Estimates for ideal, clean interfaces

Compound & Functional & Remark & Interfacial work of separation [J/m2] \\
\hline
hexagonal MoP(0001)/trigonal SrMg2As2(0001) interface & ML-predicted r2SCAN+rVV10 & this method failed a lab check: work of separation & 2.13 \\
hexagonal HfB2(10-11)/tetragonal GeO2(110) interface & ML-predicted r2SCAN+rVV10 & this method failed a lab check: work of separation & 1.74 \\
monoclinic SnNb2O6(100)/trigonal Ba3MgNb2O9(0001) interface & ML-predicted r2SCAN+rVV10 & - & 1.13 \\
hexagonal VP(10-10)/TiO2(110) (P42/mnm) interface & ML-predicted r2SCAN+rVV10 & this method failed a lab check: work of separation & 0.68 \\
monoclinic Pt3Si(10-1)/cubic Li(110) interface & ML-predicted r2SCAN+rVV10 & - & 2.86 \\
hexagonal NbSi2(10-11)/tetragonal Pt2Si(101) interface & ML-predicted r2SCAN+rVV10 & - & 2.97 \\
cubic TbAs(100)/cubic ZrOS(110) interface & ML-predicted r2SCAN+rVV10 & this method failed a lab check: work of separation & 0.96 \\
orthorhombic SrSn(010)/tetragonal CrO2(100) interface & ML-predicted r2SCAN+rVV10 & - & 2.07 \\
tetragonal TaP(001)/cubic Nb3Pt(110) interface & ML-predicted r2SCAN+rVV10 & - & 4.87 \\
cubic Mo3Ge(100)/tetragonal Ni2B(101) interface & ML-predicted r2SCAN+rVV10 & - & 4.41 \\
monoclinic Co2Al9(101)/orthorhombic InS(101) interface & ML-predicted r2SCAN+rVV10 & this method failed a lab check: work of separation & 1.55 \\
cubic LaPd3(111)/orthorhombic GeSe(100) interface & ML-predicted r2SCAN+rVV10 & this method failed a lab check: work of separation & 1.44 \\
hexagonal PdTe(10-10)/rhombohedral PdCoO2(01-15) interface & ML-predicted r2SCAN+rVV10 & - & 1.69 \\
trigonal TiS2(0001)/rhombohedral CuRhO2(10-14) interface & ML-predicted r2SCAN+rVV10 & - & 0.41 \\
P63/mmc Ti2AlC(0001) on P63mc PbI2(0001) & ML-predicted r2SCAN+rVV10 & this method failed a lab check: work of separation & 1.47 \\
Fd-3m YIr2(111) on Cmcm InBr(010) & ML-predicted r2SCAN+rVV10 & this method failed a lab check: work of separation & 2.14 \\
cubic Ag(111)/orthorhombic ZnAs(100) interface & ML-predicted r2SCAN+rVV10 & this method failed a lab check: work of separation & 1.15 \\
orthorhombic Ga(111)/cubic Mg2Sn(111) interface & ML-predicted r2SCAN+rVV10 & this method failed a lab check: work of separation & 1.13 \\
hexagonal SrPd5(0001)/orthorhombic Bi2MoO6(120) interface & ML-predicted r2SCAN+rVV10 & this method failed a lab check: work of separation & 1.43 \\
hexagonal Zn(0001)/rhombohedral ScBO3(10-14) interface & ML-predicted r2SCAN+rVV10 & this method failed a lab check: work of separation & 0.55 \\
hexagonal TaB2(10-11)/hexagonal V2GaC(10-10) interface & ML-predicted r2SCAN+rVV10 & - & 1.78 \\
cubic HoRh(110)/orthorhombic LaLuO3(100) interface & ML-predicted r2SCAN+rVV10 & this method failed a lab check: work of separation & 1.89 \\
orthorhombic Pd3S(001)/orthorhombic V2MoO8(010) interface & ML-predicted r2SCAN+rVV10 & this method failed a lab check: work of separation & 1.49 \\
cubic PdCu3(110)/rhombohedral B13C2(01-12) interface & ML-predicted r2SCAN+rVV10 & - & 3.69 \\